{"formula": "junction between Al0.375Ga0.625As0.0625P0.9375 and In0.6875Ga0.3125As0.5625P0.4375, strained to GaP (001)", "xc": "ML-HSE06 with spin–orbit coupling", "remark": "this method failed a lab check", "electron barrier from the first layer into the second [eV]": -0.35}
{"formula": "In0.6875Ga0.3125As0.25P0.75/Al0.125Ga0.875As0.375Sb0.625 on InP(001)", "xc": "ML-HSE06 with spin–orbit coupling", "remark": "this method failed a lab check", "electron barrier from the first layer into the second [eV]": 0.38}
{"formula": "junction between In0.4375Al0.1875Ga0.375As0.5Sb0.5 and Al0.1875In0.8125As, strained to GaSb (001)", "xc": "ML-HSE06 with spin–orbit coupling", "remark": "this method failed a lab check", "electron barrier from the first layer into the second [eV]": -0.33}
{"formula": "junction between Cd0.8125Zn0.1875Se and In0.9375Ga0.0625As0.5625P0.4375, strained to InP (001)", "xc": "ML-HSE06 with spin–orbit coupling", "remark": "this method failed a lab check", "electron barrier from the first layer into the second [eV]": -0.04}
{"formula": "junction between Ga0.625Al0.375Sb and In0.3125Ga0.6875As0.625Sb0.375, strained to InAs0.5625P0.4375 (110)", "xc": "ML-HSE06 with spin–orbit coupling", "remark": "this method failed a lab check", "electron barrier from the first layer into the second [eV]": -0.82}
{"formula": "In0.625Ga0.375As/InP on GaAs(001)", "xc": "ML-HSE06 with spin–orbit coupling", "remark": "this method failed a lab check", "electron barrier from the first layer into the second [eV]": 0.33}
{"formula": "Si0.5Ge0.5/MgSe0.75Te0.25 on Ge(001)", "xc": "ML-HSE06 with spin–orbit coupling", "remark": "this method failed a lab check", "electron barrier from the first layer into the second [eV]": 0.49}
{"formula": "junction between Al0.375In0.625As and Al0.625Ga0.375As0.4375P0.5625, strained to In0.81Al0.19As (001)", "xc": "ML-HSE06 with spin–orbit coupling", "remark": "this method failed a lab check", "electron barrier from the first layer into the second [eV]": 0.14}
{"formula": "junction between In0.5Ga0.5As0.125P0.875 and Sn0.0625Ge0.9375, strained to GaAs (001)", "xc": "ML-HSE06 with spin–orbit coupling", "remark": "this method failed a lab check", "electron barrier from the first layer into the second [eV]": -0.20}
{"formula": "junction between Ga0.6875In0.3125P and AlP, strained to GaAs (001)", "xc": "ML-HSE06 with spin–orbit coupling", "remark": "this method failed a lab check", "electron barrier from the first layer into the second [eV]": -0.55}
{"formula": "AlP0.5Sb0.5/In0.5625Ga0.4375As on InP(001)", "xc": "ML-HSE06 with spin–orbit coupling", "remark": "this method failed a lab check", "electron barrier from the first layer into the second [eV]": -0.64}
{"formula": "In0.25Ga0.75As0.75Sb0.25/Al0.75Ga0.25Sb on GaSb(001)", "xc": "ML-HSE06 with spin–orbit coupling", "remark": "this method failed a lab check", "electron barrier from the first layer into the second [eV]": 1.18}
{"formula": "GaAs0.5625P0.4375/Al0.375Ga0.625P on MgS(110)", "xc": "ML-HSE06 with spin–orbit coupling", "remark": "this method failed a lab check", "electron barrier from the first layer into the second [eV]": -0.10}
{"formula": "junction between Al0.8125In0.1875As and Ge0.25Si0.75, strained to Ge (110)", "xc": "ML-HSE06 with spin–orbit coupling", "remark": "this method failed a lab check", "electron barrier from the first layer into the second [eV]": -0.31}
{"formula": "junction between Al0.4375In0.5625As and Ga0.875Al0.125Sb, strained to AlSb (001)", "xc": "ML-HSE06 with spin–orbit coupling", "remark": "this method failed a lab check", "electron barrier from the first layer into the second [eV]": 0.44}
{"formula": "junction between Ga0.3125Al0.6875As and In0.75Ga0.25As0.1875P0.8125, strained to GaAs (001)", "xc": "ML-HSE06 with spin–orbit coupling", "remark": "this method failed a lab check", "electron barrier from the first layer into the second [eV]": -0.45}
{"formula": "junction between In0.5Al0.1875Ga0.3125As and Ga0.5625In0.4375P, strained to Si0.5Ge0.5 (001)", "xc": "ML-HSE06 with spin–orbit coupling", "remark": "this method failed a lab check", "electron barrier from the first layer into the second [eV]": 0.37}
{"formula": "junction between Cd0.5625Mg0.4375Se0.75Te0.25 and ZnSe, strained to GaSb (001)", "xc": "ML-HSE06 with spin–orbit coupling", "remark": "this method failed a lab check", "electron barrier from the first layer into the second [eV]": -0.06}
{"formula": "junction between Zn0.0625Cd0.4375Mg0.5Se and AlSb, strained to CdTe (001)", "xc": "ML-HSE06 with spin–orbit coupling", "remark": "this method failed a lab check", "electron barrier from the first layer into the second [eV]": 0.69}
{"formula": "InAs0.75Sb0.25/In0.4375Al0.5625As0.375P0.625 on InP(001)", "xc": "ML-HSE06 with spin–orbit coupling", "remark": "this method failed a lab check", "electron barrier from the first layer into the second [eV]": 0.80}
{"formula": "junction between In0.75Al0.1875Ga0.0625P and AlSb0.375As0.625, strained to GaAs (001)", "xc": "ML-HSE06 with spin–orbit coupling", "remark": "this method failed a lab check", "electron barrier from the first layer into the second [eV]": -0.04}
{"formula": "InAs0.0625P0.9375/Si0.625Ge0.375 on In0.8125Al0.1875As(001)", "xc": "ML-HSE06 with spin–orbit coupling", "remark": "this method failed a lab check", "electron barrier from the first layer into the second [eV]": -0.34}
{"formula": "junction between Al0.8125In0.1875Sb and InSb0.25P0.75, strained to In0.6875Al0.3125Sb (110)", "xc": "ML-HSE06 with spin–orbit coupling", "remark": "this method failed a lab check", "electron barrier from the first layer into the second [eV]": -1.37}
{"formula": "Sn/Si0.28125Ge0.59375Sn0.125 on InP(001)", "xc": "ML-HSE06 with spin–orbit coupling", "remark": "this method failed a lab check", "electron barrier from the first layer into the second [eV]": -0.20}